Estimates from a network trained on simulations for real and hypothetical materials

ML-r2SCAN meta-GGA run on Sc₄AuSe₂ (space group Cmcm, no. 63) finished: Young's modulus = 111 GPa
ML-r2SCAN meta-GGA run on YNiIn₅ (space group P4/mmm, no. 123) finished: colour CIELAB (L*) = 83.9
ML-r2SCAN meta-GGA run on Ti₄Co₄Sb₄Pd₃Rh (space group Pm, no. 6) finished: mean sound speed = 2.86 km/s
ML-r2SCAN meta-GGA run on Mg₄Zr₄Ga₃Cu (space group Pm3̄m, no. 221) finished: interband ε2 (2 eV) = 20.4
ML-r2SCAN meta-GGA run on Pd₈Ge (space group Cmmm, no. 65) finished: highest plasma frequency = 4.85 eV
ML-r2SCAN meta-GGA run on SrSn₂ (space group Pnnm, no. 58) finished: density = 5.42 g/cm³
ML-r2SCAN meta-GGA run on TiPtHf (space group I4mm, no. 107) finished: hydrostatic bulk modulus = 169 GPa
ML-HSE06 + SOC run on Al₀.₈₇₅In₀.₁₂₅P/Al₀.₁₂₅Ga₀.₈₇₅As₀.₃₇₅Sb₀.₆₂₅ heterojunction on In₀.₅Al₀.₅As(001) finished: estimated first layer's gap = 1.53 eV
ML-r²SCAN+U run on GeTi₂O₆ (space group C2/m, no. 12), at 300 K finished: median free path (heat carriers) = 31.3 nm
ML-r2SCAN meta-GGA run on MgGa₆Bi₂ (space group Immm, no. 71) finished: mean interband ε2 from 800 to 2500 nm = 77.7
ML-r2SCAN meta-GGA run on EuMn2 (space group Fd-3m) finished: elastic constant (C44) = 31.4 GPa
ML-r²SCAN shifted to the HSE06 gap run on BaBi2F8 (space group C2221) finished: Abbe number = 42.6